Rb2O(111)/Si(110) stack, fit 2
functional: ML-r2SCAN+rVV10 with HSE06 band edges
conduction offset (film less substrate): 1.41 eV